# Estimates from a network trained on simulations for real and hypothetical materials (not calculations)

When glassy Ta-La-Ti-O (cation ratio Ta:La:Ti = 88:7:5) is calculated with ML-r2SCAN+rVV10 (remark: a learned potential made the glass), the average cation coordination number is 5.8.
We ran ML-r2SCAN meta-GGA on Cu6Zn2Si (space group C2/m) and found that its Young's modulus is 123 GPa.
We ran ML-r2SCAN meta-GGA on AlBe₄Ca₃ (space group P4/mmm) and found that its atomization energy per atom is 2.9 eV per atom.
When CuSrF₄ (space group I4/mcm) is calculated with ML-PBEsol+U, the total infrared absorption intensity is 1265 km/mol.
We ran ML-r2SCAN meta-GGA on CaCo2B2 (space group I4/mmm) and found that its resistivity–mean free path product along the worst axis is 57 ×10⁻¹⁶ Ω m².
We ran ML-r2SCAN meta-GGA on Nb₆NaKO₁₆ (space group P1̄) and found that its density of states effective mass for electrons is 4 m_0.
We ran ML-r2SCAN meta-GGA on OsSrB₄ (space group Pbam) and found that its volume per atom is 11 Å³ per atom.
We ran ML-r2SCAN+U on the (102̄) BaSrVO₉Nb₂ surface (space group P2₁/c) and found that its estimated surface gap is 0.8 eV.